Machine-learning estimates for materials that may not exist.

| Formula | Symmetry | Functional | Compression modulus [GPa] |
|---|---|---|---|
| AlIn3Ag12F24 | P21 | ML-r2SCAN+rVV10 | 63 |